monoclinic Cu2Pt8Zn (space group C2/m, #12)
functional: ML-DFT (r2SCAN)
intraband plasma frequency: 3.3 eV

rhombohedral AgNiRhGa (space group R-3m, #166)
functional: ML-DFT (r2SCAN)
intraband plasma frequency: 4.7 eV

tetragonal Mo3CrRh4 (space group I4/mmm, #139)
functional: ML-DFT (r2SCAN)
intraband plasma frequency: 5.1 eV

monoclinic Dy4Ni2BiGe4 (space group C2/m, #12)
functional: ML-DFT (r2SCAN)
intraband plasma frequency: 2.4 eV

tetragonal Ta3Pt (space group P4/mmm, #123)
functional: ML-DFT (r2SCAN)
intraband plasma frequency: 5.5 eV

orthorhombic La3Si (space group Pnma, #62)
functional: ML-DFT (r2SCAN)
unscreened plasma frequency ωp from the r²SCAN functional: 1.5 eV

Ag2MgSn (space group P4/mmm)
functional: ML-DFT (r2SCAN)
intraband plasma frequency: 7.4 eV

Sr6CaZrBi2N2 (space group P21)
functional: ML-r²SCAN+rVV10
intraband plasma frequency: 1.2 eV

orthorhombic TiPd4Au (space group Cmme, #67)
functional: ML-DFT (r2SCAN)
intraband plasma frequency: 3.9 eV

tetragonal Cs3Ag3Hg6F25 (space group P4/mmm, #123)
functional: ML-DFT (r2SCAN)
intraband plasma frequency: 1.3 eV

monoclinic Zn2Rh2Sn (space group C2/c, #15)
functional: ML-DFT (r2SCAN)
intraband plasma frequency: 3.7 eV

Tc12Ni3Si (space group R3)
functional: ML-DFT (r2SCAN)
intraband plasma frequency: 2.9 eV

HfSc7Zn4Au24 (space group P-3m1)
functional: ML-DFT (r2SCAN)
intraband plasma frequency: 3.7 eV

triclinic CoV2RuN4 (space group P1, #1)
functional: ML-DFT (r2SCAN)
intraband plasma frequency: 1.8 eV

tetragonal La7GeBi2N2 (space group I4/mmm, #139)
functional: ML-r²SCAN+rVV10
intraband plasma frequency: 3.0 eV

hexagonal Tb2MgNi6Al9 (space group P6/mmm, #191)
functional: ML-DFT (r2SCAN)
intraband plasma frequency: 3.9 eV

V2SnC (space group P63/mmc)
functional: ML-r²SCAN, from the Fermi surface
mean plasma frequency: 4.2 eV

tetragonal Sr2ZrHf7 (space group P-4m2, #115)
functional: ML-DFT (r2SCAN)
intraband plasma frequency: 2.7 eV

hexagonal FrCuPb (space group P-6, #174)
functional: ML-DFT (r2SCAN)
intraband plasma frequency: 2.3 eV

Ca3Mg5NbGa3Fe9 (space group P1)
functional: ML-DFT (r2SCAN)
intraband plasma frequency: 1.9 eV

monoclinic AgZn3Ga (space group Cm, #8)
functional: ML-DFT (r2SCAN)
intraband plasma frequency: 7.4 eV

tetragonal AcMg11 (space group I41/amd, #141)
functional: ML-DFT (r2SCAN)
intraband plasma frequency: 3.2 eV

cubic Sr3Al2V2Pd3 (space group F-43m, #216)
functional: ML-DFT (r2SCAN)
intraband plasma frequency: 1.7 eV

Ca2HfGe2AsP (space group P4/mbm)
functional: ML-r²SCAN+rVV10
intraband plasma frequency: 4.1 eV

tetragonal ScHf2Ir9 (space group P4/mmm, #123)
functional: ML-DFT (r2SCAN)
intraband plasma frequency: 5.6 eV

Heusler ScPt2Sn
functional: ML-DFT (r2SCAN)
intraband plasma frequency: 5.9 eV

orthorhombic Ca2PtCu2 (space group Immm, #71)
functional: ML-DFT (r2SCAN)
intraband plasma frequency: 4.8 eV

monoclinic Tb2Ir2Be (space group C2/c, #15)
functional: ML-DFT (r2SCAN)
intraband plasma frequency: 2.7 eV

Sc2MgCu2Zn2Al (space group P-4m2)
functional: ML-DFT (r2SCAN)
intraband plasma frequency: 4.8 eV

cubic HfWMn4 (space group F-43m, #216)
functional: ML-DFT (r2SCAN)
intraband plasma frequency: 1.8 eV

trigonal Sn3Te4Se2 (space group P3m1, #156)
functional: ML-r²SCAN+rVV10
intraband plasma frequency: 1.0 eV

CaAg2Ni3 (space group P4/mmm)
functional: ML-DFT (r2SCAN)
intraband plasma frequency: 4.3 eV